BaIn2Ge2As2 in R-3m / ML-r2SCAN meta-GGA / B$_0$: 53 GPa
orthorhombic CsTi$_2$Bi$_2$O in Pmmn, orthorhombic / ML-r2SCAN meta-GGA / B$_0$: 25.1 GPa
cesium hexabromotungstate(IV) in I4/mmm, #139 / ML-r2SCAN+rVV10 / B$_0$: 15.0 GPa
monoclinic Te$_6$O$_3$N$_6$ in P2$_1$, monoclinic / ML-r2SCAN+D4 / B$_0$: 16.2 GPa
rhombohedral Ba$_3$Zn$_7$Ga$_2$ in R$\bar{3}$m, rhombohedral / ML-r2SCAN meta-GGA / B$_0$: 42.7 GPa
cubic Ca$_3$LaO$_4$ in Pm$\bar{3}$m, cubic / ML-r2SCAN meta-GGA / B$_0$: 121 GPa
BaMgSiSbAs in P4/nmm / ML-r2SCAN meta-GGA / B$_0$: 45.6 GPa
orthorhombic YMgSi$_2$Zn$_2$ in Imm2, orthorhombic / ML-r2SCAN meta-GGA / B$_0$: 83 GPa